Machine-learning estimates, not calculations

Fd-3m PrPt2(111) on Fddd RuAl2(001) by estimated r2SCAN+rVV10 (remark: this method failed a lab check: work of separation) => work of separation (WoS) 3.1 J m-2
Pm-3m TmMg(100) on Pm-3m Ti3InN(100) by estimated r2SCAN+rVV10 => work of separation (WoS) 2.6 J m-2